compound  theory  remark  Φ_Bn [eV]
monolayer MoSi2N4 on Ag(111)  ML-r2SCAN+rVV10 with HSE06 band edges  this method failed a lab check  0.1
Ru2P on SiGe(110)  ML-r2SCAN with HSE06 band edges  this method failed a lab check  0.6